Estimates from a network trained on simulations for real and hypothetical materials

Crystal, Symmetry, Functional, Drude plasma energy ħΩ_p [eV]
Ga₃Nb₄Sc₂B₃, "C2/c, No. 15", ML-r²SCAN, 2.46
AgPdY₄, "F4̄3m, No. 216", ML-r²SCAN, 1.34
Si₂Ag₃SnTe₆, "P3̄m1, No. 164", ML-r2SCAN+rVV10, 2.70
In₂Cr₂TaB₅, "Cmc2₁, No. 36", ML-r²SCAN, 2.47
Al₅Ni₅Ag₂, "Pmmm, No. 47", ML-r²SCAN, 5.14
Mn3GeP4, Cmme, ML-r²SCAN, 2.51
Ru3Ni, P4/mmm, ML-r²SCAN, 6.60
Sr3Au3Mg8, Immm, ML-r²SCAN, 4.11
Ca₁₀Si₆F, "I4̄2m, No. 121", ML-r²SCAN, 1.21
CuZnSc₂Si₄, "Amm2, No. 38", ML-r²SCAN, 3.97
Ga₄Nb₄ZrHf₇, "F222, No. 22", ML-r²SCAN, 2.96
NbLaSi₄, "Amm2, No. 38", ML-r²SCAN, 2.77
ErCuGe, P63mc, ML-r²SCAN, 2.05
AlCo₈Zr₃, "P3m1, No. 156", ML-r²SCAN, 2.28
Au₈Pt₂Y, "C2/m, No. 12", ML-r²SCAN, 4.56
Pt₁₈FeMn₄Ti, "Fm3̄m, No. 225", ML-r²SCAN, 4.14
Pt₃Sn₂₉Mg₂La₁₆, "P3m1, No. 156", ML-r²SCAN, 1.86
PdMgCa, "P6̄2m, No. 189", ML-r²SCAN, 4.30
Zr₆Mg₄Sb₂As₃, "Cm, No. 8", ML-r²SCAN, 2.16
Ga₄ZnMg₂, "I4/mmm, No. 139", ML-r²SCAN, 6.54
ZnNiSi, "P4/nmm, No. 129", ML-r²SCAN, 6.65
Rh₂Pd₂Ag₇Zn₂Ba₁₃, "P2₁/c, No. 14", ML-r²SCAN, 1.73
WVSi₂, "Pmn2₁, No. 31", ML-r²SCAN, 3.08
Mo₂B₉P₁₃, "P3̄m1, No. 164", ML-r²SCAN, 1.51